ML-r²SCAN predicts that the (210) surface of YMnAl4 (space group F-43m) has a γ$_{surf}$ of 1.24 J m⁻².
ML-r²SCAN predicts that the (101) surface of Ti4Mn2InTa (space group P-4m2) has a γ$_{surf}$ of 1.99 J m⁻².
ML-r²SCAN gives the (101) surface of Sc9Os6Te2 (space group P4mm) a γ$_{surf}$ of 1.42 J m⁻².
ML-r2SCAN+rVV10 predicts that tetragonal AgMg$_{2}$InS$_{4}$ (110) (space group I$\bar{4}$2m, No. 121) has a γ$_{surf}$ of 0.71 J m⁻².
ML-r2SCAN+rVV10 predicts that orthorhombic CuAl$_{2}$PN$_{4}$ (010) (space group Pmn2$_{1}$, No. 31) has a γ$_{surf}$ of 2.11 J m⁻².
ML-r²SCAN gives rhombohedral CaAg$_{3}$ZrV$_{3}$O$_{12}$ (10$\bar{1}$1) (space group R3c, No. 161) a γ$_{surf}$ of 0.69 J m⁻².
ML-r²SCAN predicts that the (110) surface of Sr2BeZrS5 (space group Cmc21) has a γ$_{surf}$ of 0.57 J m⁻².
ML-r²SCAN gives orthorhombic Ta$_{2}$FeGe$_{6}$ (001) (space group Immm, No. 71) a γ$_{surf}$ of 1.17 J m⁻².
ML-r²SCAN gives a (100) slab of triclinic LiMo$_{2}$O$_{5}$(AsO$_{4}$) (space group P$\bar{1}$, No. 2) a γ$_{surf}$ of 0.29 J m⁻².
ML-r²SCAN predicts that the (110) surface of Na2AuRhS4 (space group F-43m) has a γ$_{surf}$ of 0.41 J m⁻².
ML-r²SCAN gives monoclinic Mg$_{3}$Au$_{6}$Zn (20$\bar{1}$) (space group P2$_{1}$/m, No. 11) a γ$_{surf}$ of 0.90 J m⁻².
ML-r²SCAN predicts that monoclinic BiOsSb$_{14}$Te$_{24}$ (201) (space group Cm, No. 8) has a γ$_{surf}$ of 0.18 J m⁻².